compound, symmetry, system, functional, remark, result
tetragonal S4 Zr5, I4/m, -, ML-r2SCAN meta-GGA, -, heat of formation -1.49 eV/atom
orthorhombic Br21 Cl6 Tl8 Y1, Pnma, for T = 300 K, ML-r2SCAN+rVV10, -, monoisotopic lattice thermal conductivity 0.283 W/m·K
amorphous Ti74La26 oxynitride with 32% N, -, -, ML-r2SCAN meta-GGA, a learned potential made the glass, static k value 31.2
tetragonal Cu2 F1 Ni2 Sn2 Y1, I4mm, -, ML-r2SCAN meta-GGA, -, direction-averaged coefficient of linear thermal expansion (CLTE) at 300 K 16.8 ×10⁻⁶ K⁻¹
TiZn2 on SiGe(110), -, -, ML-r2SCAN with HSE06 band edges, this method failed a lab check, φBn 0.55 eV
orthorhombic Ag6 Au5 Cu1, Immm, -, "ML-r2SCAN, quasi-harmonic to first order", -, mean linear thermal expansion coefficient at 300 K from r2SCAN 18.9 ×10⁻⁶ K⁻¹
film of Ca(111) on ε-TaN-structured TaN(11−20), -, -, ML-r2SCAN+rVV10, this method failed a lab check, separation work 2.09 J m⁻²
cubic Cu1 Pd1, P213, -, "ML-r2SCAN+rVV10, from the Fermi surface", -, directionally averaged Drude plasma energy 4.79 eV